Estimates from a network trained on simulations for materials that may not exist:

Calculations on tetragonal Ba3Sn3H4C4N12 (I-42d) with ML-r²SCAN yield a hole eff. mass of 3.4 m₀.
Calculations on monoclinic KHF (C2/m) with ML-r²SCAN+rVV10 yield a hole eff. mass of 6.7 m₀.